TeSnS (space group #15) by ML-r2SCAN => hole mass parallel to the c-axis 0.71 m_e
Rb9Na6Y5S15 (space group P2/m) by ML-r2SCAN+rVV10 => hole mass parallel to the c-axis 4.3 m_e